Hf2Nb (space group Im-3m), (110) surface by ML-r²SCAN -> work function Φ 4.33 eV
monoclinic Y2Ba2O5 (space group P21, #4) by ML-HSE06 -> optical permittivity ε_opt 3.59
V5S4 (space group I4/m) by ML-r2SCAN+D4 -> modulus of elasticity in shear 67 GPa
monoclinic Mg2Zn4Ni3Mo3O18 (space group P21/c, #14) by ML-r2SCAN+U (remark: without LO-TO splitting) -> highest phonon wavenumber at q = 0 (without LO–TO splitting) 889 cm^-1
triclinic Rb2Mn3Te3Se (space group P-1, #2) by ML-r2SCAN+rVV10 (remark: without LO-TO splitting) -> highest phonon wavenumber at q = 0 (without LO–TO splitting) 240 cm^-1
(010)-oriented orthorhombic Y3Mg2Ga3 surface (space group Cmcm, #63) by ML-r²SCAN -> work function Φ 3.23 eV
TaNb5 (space group Cmmm), (010) surface by ML-r²SCAN -> work function Φ 4.63 eV
tetragonal In2Bi2Ti2OF2 (space group I4/mmm, #139), neutral In vacancy (VIn), In-rich by ML-r²SCAN -> energy of formation 0.21 eV
monoclinic Y2V2GaBiS10 (space group P21/m, #11) by ML-r2SCAN and r2SCAN+rVV10 -> optical permittivity ε_opt 8.0
Cs2ZnSnSe4 (space group I-42m) by ML-r²SCAN -> ε∞ (r2SCAN) 4.90
NbGa3 (101) on top of AlF3 (01-12) by ML-r2SCAN+rVV10 with HSE06 band edges (remark: this method failed a lab check) -> n-type barrier height 2.62 eV
(100)-oriented tetragonal AgPt3Na4 surface (space group P4/mmm, #123) by ML-PBEsol -> surface energy γ 0.70 J m-2
monoclinic ordered Cs2TlSb0.5As0.5 (space group P21/m, #11) by ML-r2SCAN+rVV10, quasi-harmonic to first order -> average linear CTE at 300 K (r2SCAN) 28.6 ×10⁻⁶ K⁻¹
KNbO2 (space group R3m) by ML-r²SCAN -> bulk modulus K 147 GPa
cubic Li2CoSnH6 (space group Fm-3m, #225) by ML-PBEsol -> modulus of elasticity in shear 32.9 GPa
Bi (0001) on a RuO2 (110) (rutile type) substrate by ML-r2SCAN+rVV10 (remark: this method failed a lab check) -> interfacial work of separation 1.13 J m-2
(11-23)-oriented rhombohedral Na7Ca2Mg2I3O6 surface (space group R-3, #148) by ML-r2SCAN+rVV10 -> VBM depth below vacuum 4.17 eV
SrSnS2 (space group Pmn21) by ML-HSE06 -> optical permittivity ε_opt 8.6
triclinic In7Pa3O18 (space group P1, #1), neutral O vacancy (VO), O-rich by ML-r²SCAN -> energy of formation 3.75 eV
amorphous La0.5P0.5O1.22N0.52 on 4H-SiC by ML-r2SCAN with hybrid band edges (remark: a learned potential made the glass; this method failed a lab check) -> electron tunneling barrier 1.86 eV
rhombohedral silicon monoselenide (space group R-3m, #166) by ML-HSE06+D3 -> predicted electronic band gap 0.15 eV
(11-2)-oriented monoclinic SrHgF5 surface (space group C2/c, #15), from the bulk band edges by ML-HSE06 -> VBM depth below vacuum 8.88 eV
rhombohedral AuIn2Se (space group R-3m, #166) by ML-r2SCAN+rVV10 -> predicted electronic band gap 0.00 eV
Fm-3m TbTe(100) on P63/mmc MoS2(0001) by ML-r2SCAN+rVV10 with HSE06 band edges (remark: this method failed a lab check; 4f levels left out) -> n-type barrier height 0.40 eV